Machine-learning estimates for known or invented materials (not first-principles results):

compound  functional  result
beryllium oxide (11-20)/Sr3Ti2O7(001) heterostructure  ML-r²SCAN+rVV10 with HSE06 band edges  conduction band step from Sr3Ti2O7 to BeO 4.84 eV
trigonal silicon nitride (10-10)/rubidium iodide (100) heterostructure  ML-r²SCAN+rVV10 with HSE06 band edges  conduction band step from RbI to Si3N4 1.78 eV
cubic zinc sulfide (110)/rubidium oxide (110) heterostructure, lattice match 2  ML-r²SCAN+rVV10 with HSE06 band edges  conduction band step from Rb2O to ZnS -0.21 eV
sodium selenide (111)/cesium tellurium bromide (111) heterostructure  ML-r²SCAN+rVV10 with HSE06 band edges  conduction band step from Cs2TeBr6 to Na2Se 1.84 eV
tin diselenide (0001)/lead bromide (001) heterostructure  ML-r²SCAN+rVV10 with HSE06 band edges  conduction band step from PbBr2 to SnSe2 -1.99 eV
potassium chloride (110)/boron arsenide (110) heterostructure  ML-r²SCAN+rVV10 with HSE06 band edges  conduction band step from BAs to KCl 2.02 eV
cesium chloride (100)/zirconium trisulfide (001) heterostructure  ML-r²SCAN+rVV10 with HSE06 band edges  conduction band step from ZrS3 to CsCl 4.00 eV
Pnma GeSe(100) on I4/mmm Bi2O2Se(101)  ML-r²SCAN+rVV10 with HSE06 band edges  conduction band step from Bi2O2Se to GeSe 0.92 eV